Estimated by a model fitted to DFT

Task: estimate the estimated HSE06 result for a defect pair of Zn incorporated on the Sn sublattice and Mn incorporated on the Sn sublattice in rutile SnO₂.
Answer: pairing energy (neutral defects, energy released on pairing) 1.44 eV

Q: What does surrogate HSE06 give for a defect pair of Mo incorporated on the Hf sublattice and B incorporated on the Hf sublattice in o-HfO₂ (space group Pca2₁, orthorhombic) (remark: shallow levels aren't counted)?
A: The transition level ε(3−/4−) measured from the VBM is 5.33 eV.

Q: What does ML-estimated HSE06 give for a defect pair of a Ni interstitial defect and a vacant O site in θ-Al₂O₃ (remark: shallow levels aren't counted)?
A: The transition level ε(4+/3+) measured from the VBM is 1.31 eV.

Task: estimate the surrogate HSE06 result for a defect pair of a vacant Ga site and Ca incorporated on the Ga sublattice in beta-Ga₂O₃.
Answer: pairing energy (Fermi level at the host's own trapped hole's level, energy released on pairing) 1.59 eV